Estimates for ideal, clean interfaces

We ran surrogate r2SCAN+rVV10 on cubic CaO(100) covered by tetragonal ZnP2(001) and found that its ideal work of separation is 0.7 J m-2.

When cubic CdTe(110) covered by body-centered cubic W(100) is calculated with surrogate r2SCAN+rVV10 (remark: this method failed a lab check: work of separation), the ideal work of separation is 2.2 J m-2.

We ran surrogate r2SCAN+rVV10 on a NiAl(110) coating on tugarinovite-structured MoO2(010) (remark: this method has passed no lab check, and failed one on pairs that react) and found that its ideal work of separation is 1.2 J m-2.

We ran surrogate r2SCAN+rVV10 on hexagonal C(0001) covered by cubic HfC(100) and found that its ideal work of separation is 0.5 J m-2.

We ran surrogate r2SCAN+rVV10 on hexagonal BaAg5(10-10) covered by cubic YH2(111) and found that its ideal work of separation is 1.3 J m-2.

We ran surrogate r2SCAN+rVV10 on rhombohedral RbIO3(11-20) covered by TiAl3-type NbGa3(101) (remark: this method failed a lab check: work of separation) and found that its ideal work of separation is 1.6 J m-2.

We ran surrogate r2SCAN+rVV10 on P213 CoSi(110) on Fm-3m SnF3(110) (remark: this method failed a lab check: work of separation) and found that its ideal work of separation is 1.6 J m-2.

When A-Nd2O3(01-11) covered by CrB-type TaB(111) is calculated with surrogate r2SCAN+rVV10 (remark: this method failed a lab check: work of separation), the ideal work of separation is 1.9 J m-2.

When Cmce CoGe2(111) on F-43m ZrCoBi(110) is calculated with surrogate r2SCAN+rVV10 (remark: this method failed a lab check: work of separation), the ideal work of separation is 2.1 J m-2.

When body-centered cubic Mo(111) covered by cubic HoTl(111) is calculated with surrogate r2SCAN+rVV10, the ideal work of separation is 3.3 J m-2.

We ran surrogate r2SCAN+rVV10 on B1 MgO(100) covered by cubic LaH2(111) (remark: this method failed a lab check: work of separation) and found that its ideal work of separation is 0.4 J m-2.

When cubic C(110) covered by B2 YbIn(110) is calculated with surrogate r2SCAN+rVV10 (remark: this method failed a lab check: work of separation), the ideal work of separation is 2.9 J m-2.

We ran surrogate r2SCAN+rVV10 on I41md TaP(001) on C2/m HgCdO2(100) (remark: this method failed a lab check: work of separation) and found that its ideal work of separation is 3.8 J m-2.

When P63/mmc Ti(0001) on Pm-3m LaSn3(100) is calculated with surrogate r2SCAN+rVV10, the ideal work of separation is 3 J m-2.

We ran surrogate r2SCAN+rVV10 on rhombohedral BiAlO3(11-20) covered by hexagonal AlN(10-10) and found that its ideal work of separation is 2.3 J m-2.

We ran surrogate r2SCAN+rVV10 on hexagonal perovskite Ba5Nb4O15(0001) covered by hexagonal NbN(10-10) (remark: this method failed a lab check: work of separation) and found that its ideal work of separation is 0.6 J m-2.

When a La(111) coating on lithiophosphate-structured Li3PO4(110) is calculated with surrogate r2SCAN+rVV10 (remark: this method failed a lab check: a work of adhesion's change between two substrates), the ideal work of separation is 0.7 J m-2.

We ran surrogate r2SCAN+rVV10 on monoclinic Sr2Ru3O10(100) covered by cubic RhSi(111) and found that its ideal work of separation is 2 J m-2.

When grossite CaAl4O7(110) covered by MgCu2-type ScNi2(111) is calculated with surrogate r2SCAN+rVV10 (remark: this method failed a lab check: work of separation), the ideal work of separation is 2.2 J m-2.

When P-3m1 Ni2In3(10-10) on Pnma ZrGe(010) is calculated with surrogate r2SCAN+rVV10, the ideal work of separation is 2.5 J m-2.

We ran surrogate r2SCAN+rVV10 on cubic CdSe(110) covered by B1 NdTe(100) (remark: this method failed a lab check: work of separation) and found that its ideal work of separation is 0.7 J m-2.

We ran surrogate r2SCAN+rVV10 on body-centered cubic Mo(111) covered by CsCl-type TbMg(100) and found that its ideal work of separation is 3.4 J m-2.

When P-1 HfZrO4(001) [baddeleyite (001)] on Fm-3m MgS(100) is calculated with surrogate r2SCAN+rVV10, the ideal work of separation is 1.8 J m-2.

When B2 YbIn(110) covered by cubic VH2(111) is calculated with surrogate r2SCAN+rVV10, the ideal work of separation is 2 J m-2.